Machine-learning estimates, not calculations

Within surrogate r2SCAN+rVV10, Fm-3m Ca(110) on an I4_1/amd Mo2N(001) substrate is found to have a separation work of 1.83 J m-2. P6_3/mmc ZrNi3(0001) on a Pnma YAlO3(110) substrate was studied in surrogate r2SCAN+rVV10 (remark: this method failed a lab check: work of separation), where its separation work equals 1.96 J m-2. Within surrogate r2SCAN+rVV10, P2_13 CoSi(100) on a P4_2/mnm CoGa3(100) substrate is found to have a separation work of 2.8 J m-2. Pt3Sn(111) on NaF(001) (rock salt structure) was studied in surrogate r2SCAN+rVV10 (remark: this method failed a lab check: a work of adhesion's change between two substrates), where its ideal work of separation (W_sep) equals 0.42 J m-2. Fm-3m Ir2P(100) on P4/mmm MnPt(101) was studied in surrogate r2SCAN+rVV10, where its separation work equals 4.67 J m-2. Within surrogate r2SCAN+rVV10, P6_3/mmc InSe(0001) on a R-3m RbSmO2(0001) substrate is found to have a separation work of 0.27 J m-2. Within surrogate r2SCAN+rVV10, Pnma BaCu2Se2(100) on a R-3m KNdS2(0001) substrate is found to have a separation work of 0.86 J m-2. Within surrogate r2SCAN+rVV10, Fm-3m Cu(110) on a C2/c SrSiO3(10-1) substrate (remark: this method failed a lab check: work of separation) is found to have a separation work of 0.73 J m-2. P4/nmm LaOBr(001) on a P4mm BaTiO3(110) substrate was studied in surrogate r2SCAN+rVV10, where its separation work equals 0.37 J m-2. Within surrogate r2SCAN+rVV10, Pm-3m YZn(111) on a Pm-3m Cu3Au(100) substrate is found to have a separation work of 3.3 J m-2. Within surrogate r2SCAN+rVV10, Fm-3m Na2O(111) on a R-3m RbErO2(10-14) substrate is found to have a separation work of 0.57 J m-2. Within surrogate r2SCAN+rVV10, R-3m HgIn(01-12) on R-3 Ba2BiSbO6(11-20) (remark: this method failed a lab check: work of separation) is found to have a separation work of 0.92 J m-2. Within surrogate r2SCAN+rVV10, P63/mmc PtSn(10-10) on Cmcm InPO4(011) (remark: this method failed a lab check: work of separation) is found to have a separation work of 0.84 J m-2. P63/mmc Zr2InN(0001) on Im-3m W(110) was studied in surrogate r2SCAN+rVV10, where its separation work equals 5.06 J m-2. P6_3/mmc Hf(10-10) on a P6/mmm YGa2(11-20) substrate was studied in surrogate r2SCAN+rVV10, where its separation work equals 3.08 J m-2. R-3m As(0001) on an I4/mcm Pt3Ge(101) substrate was studied in surrogate r2SCAN+rVV10, where its separation work equals 1.45 J m-2. Ia-3 Ho2O3(110) on a Cmc2_1 BaZnF4(010) substrate was studied in surrogate r2SCAN+rVV10, where its separation work equals 1 J m-2. Fddd RuAl2(001) on P63/mmc MoTe2(0001) was studied in surrogate r2SCAN+rVV10, where its separation work equals 0.76 J m-2. Within surrogate r2SCAN+rVV10, Fm-3m MgS(100) on an Aea2 Si2CN4(100) substrate is found to have a separation work of 0.69 J m-2. P4/nmm ThOTe(001) on an Ibam SiSe2(110) substrate was studied in surrogate r2SCAN+rVV10, where its separation work equals 0.19 J m-2. Within surrogate r2SCAN+rVV10, P-3m1 Ag2F(01-11) on an I-42d MgSiAs2(101) substrate (remark: this method failed a lab check: work of separation) is found to have a separation work of 1.59 J m-2. Within surrogate r2SCAN+rVV10, P6/mmm YB2(10-10) on Pm-3m TmIn3(110) is found to have a separation work of 2.91 J m-2. P4/mbm YB4(100) on a P6_3/mmc YSF(0001) substrate was studied in surrogate r2SCAN+rVV10 (remark: this method failed a lab check: work of separation), where its separation work equals 1.47 J m-2. Pa-3 PdSb2(111) on P4/mmm CoPt(101) was studied in surrogate r2SCAN+rVV10, where its separation work equals 2.48 J m-2.